- orthorhombic lithium orthothiostannate, for T = 300 K: ML-r²SCAN κ_L (isotopically pure) 1.94 W/m·K